# Properties predicted by machine learning for materials that may not exist (not simulated directly)

ML-DFT (r2SCAN) run on Pd₅₉BiSnTl₁₅Ba (No. 123) finished: formation enthalpy = -0.23 eV atom⁻¹
ML-r²SCAN+rVV10 run on stack of two LiBiO₂ monolayers (remark: this method failed a lab check) finished: separation energy per unit area = 0.352 J m-2
ML-r²SCAN+rVV10 run on MoO₂Cl₂ (No. 9) finished: electron effective mass = 2.47 m0
ML-DFT (r2SCAN) run on a-HfSiO₄/crystalline Al₃W interface (remark: a learned potential made the glass) finished: rigid work of separation = 1.26 J m-2
ML-r²SCAN+rVV10 run on BaHf2TaN5 (P212121) finished: formation enthalpy = -1.66 eV atom⁻¹
ML-hybrid DFT (HSE06) run on CdSiS₃(001) surface (No. 7), from the bulk band edges finished: E_vac − E_VBM = 7.15 eV
ML-HSE06 + spin-orbit coupling run on Si0.625Ge0.25Sn0.125/Ge0.875Sn0.125 on ZnS(110) (remark: this method failed a lab check) finished: conduction band lineup (second layer measured from the first layer) = 0.07 eV
ML-r²SCAN+rVV10 run on amorphous La90As10 oxide (remark: a learned potential made the glass) finished: per-atom formation energy = -3.50 eV atom⁻¹
ML-r²SCAN+rVV10 with HSE06 band edges run on Pm-3m PbTiO3(100) on Pnna GeAsSe(001) finished: valence band lineup (film measured from the substrate) = 0.43 eV
ML-hybrid DFT (HSE06) run on Rb3Y3HfSe8 (R-3m) finished: estimated band-gap energy = 2.41 eV
ML-r²SCAN with hybrid band edges run on 4H-SiC covered by a-Mg₀.₈Al₀.₂O₁.₁ (remark: a learned potential made the glass; this method failed a lab check) finished: CBO (insulator minus the semiconductor) = 0.13 eV
ML-DFT (r2SCAN) run on BaCO3 (R3m), (11-20) surface finished: E_vac − E_VBM = 5.42 eV
ML-DFT (r2SCAN) run on GaScF₆(213̄1) surface (No. 148), from the bulk band edges finished: E_vac − E_VBM = 11.36 eV
ML-hybrid DFT (HSE06) run on ordered Ge₀.₅Si₀.₅Se₂ (No. 82), Se-on-Si antisite (remark: further charges may be stable) finished: E(+/0) - E_VBM = 0.73 eV
ML-r²SCAN+rVV10 with HSE06 band edges run on orthorhombic BaPdS₂(010) deposited on fluorite CaF₂(110) finished: valence band lineup (film measured from the substrate) = 4.97 eV
ML-DFT (r2SCAN) run on Bi₂In₂Ti₈Na (No. 123) finished: B0 = 61 GPa